Estimated by a model fitted to DFT

According to ML-estimated HSE06, the Mo_Ga-V_O associate in beta-Ga2O3 (remark: shallow levels aren't counted) has an E_CBM - E(5+/4+) of 3.45 eV.
At the estimated HSE06 level, the Ge_Cu-Nb_Cu associate in cuprite Cu2O (remark: shallow levels aren't counted) shows an E_CBM - E(3+/2+) of 1.62 eV.
According to ML-predicted HSE06, the F_O-Li_i associate in low quartz (SiO2) (remark: shallow levels aren't counted) has an E_CBM - E(2+/0) of 4.03 eV.
According to ML-HSE06, the C_Ga-F_N associate in wurtzite GaN (remark: shallow levels aren't counted) has an E_CBM - E(3+/+) of 1.22 eV.
According to surrogate HSE06, the Se_P-H_i associate in zinc-blende GaP (F-43m) (remark: shallow levels aren't counted) has an E_CBM - E(2+/0) of 1.58 eV.
At the ML-predicted HSE06 level, the F_As-F_As associate in ZB GaAs (remark: shallow levels aren't counted) shows an E_CBM - E(2+/0) of 0.7 eV.
At the estimated HSE06 level, O on N's site next to interstitial Ni in wurtzite AlN (P63mc) (remark: shallow levels aren't counted) shows an E_CBM - E(0/-) of 0.56 eV.
According to estimated HSE06, the Ba_Zr-Ga_Zr associate in monoclinic ZrO2 (P21/c) (remark: shallow levels aren't counted) has an E_CBM - E(-/3-) of 3 eV.
According to estimated HSE06, the Mn_i-Na_i associate in zinc-blende CdTe (F-43m) (remark: shallow levels aren't counted) has an E_CBM - E(+/0) of 0.01 eV.
According to estimated HSE06, the P_Ge-N_i associate in Ge-I (remark: shallow levels aren't counted) has an E_CBM - E(+/0) of 0.7 eV.
At the ML-HSE06 level, Al on B's site next to Fe on B's site in BN (F-43m) (remark: shallow levels aren't counted) shows an E_CBM - E(+/0) of 4.9 eV.
According to ML-predicted HSE06, the P_In-Sc_In associate in cubic In2O3 (remark: shallow levels aren't counted) has an E_CBM - E(2+/0) of 0.03 eV.
At the ML-predicted HSE06 level, the Ga_Sn-Sc_Sn associate in cassiterite (SnO2) (remark: shallow levels aren't counted) shows an E_CBM - E(0/-) of 1.78 eV.
At the ML-HSE06 level, the Hf_Al-Re_Al associate in theta-Al2O3 (remark: shallow levels aren't counted) shows an E_CBM - E(3+/2+) of 4.84 eV.
According to surrogate HSE06, the S_O-C_i associate in zircon-type ZrSiO4 (remark: shallow levels aren't counted) has an E_CBM - E(0/-) of 1.84 eV.
At the estimated HSE06 level, the Fe_In-Cl_i associate in ZB InP (remark: shallow levels aren't counted) shows an E_CBM - E(+/0) of 1.13 eV.